Machine-learning estimates, not calculations

estimated HSE06 run on HfO2 (space group P21/c), P(i) with charge +3, monoclinic finished: rate-limiting migration barrier = 2.58 eV
surrogate r2SCAN run on Al2O3 (space group C2/m), As migration by the interstitial mechanism, θ-phase, charge +1 finished: activation energy for migration = 0.47 eV